Machine-learning estimates, not calculations

| Crystal | Space group | System | Method | Result |
|---|---|---|---|---|
| monoclinic HfO$_{2}$ (hafnium oxide) | P2$_{1}$/c, No. 14 | diffusion of interstitial boron, monoclinic, charge state -1 | ML-predicted r²SCAN | migration barrier 1.8 eV |
| monoclinic zirconia | - | substitutional indium on the zirconium site adjacent to substitutional hafnium on the zirconium site | ML-HSE | binding energy E$_{b}$ (Hf$_{Zr}^{0}$ + In$_{Zr}^{+1}$ -> (Hf$_{Zr}$-In$_{Zr}$)$^{+1}$, energy cost of separating the pair) -0.02 eV |
| 4H-silicon carbide | P6$_{3}$mc, No. 186 | substitutional gallium on the carbon site adjacent to substitutional chlorine on the carbon site | ML-predicted HSE | binding energy E$_{b}$ (Cl$_{C}^{+3}$ + Ga$_{C}^{-1}$ -> (Cl$_{C}$-Ga$_{C}$)$^{+2}$, energy cost of separating the pair) 1.47 eV |
| θ-alumina | C2/m, No. 12 | substitutional zirconium on the aluminum site adjacent to substitutional nitrogen on the oxygen site | estimated HSE | binding energy E$_{b}$ (N$_{O}^{-1}$ + Zr$_{Al}^{-1}$ -> (N$_{O}$-Zr$_{Al}$)$^{-2}$, energy cost of separating the pair) -0.25 eV |
| monoclinic HfZrO$_{4}$ (HZO) | Pc, No. 7 | oxygen interstitial adjacent to sodium at an interstitial site, an ordered alloy | ML-HSE | binding energy E$_{b}$ (Fermi level at the host's own trapped hole's level, energy cost of separating the pair) -0.74 eV |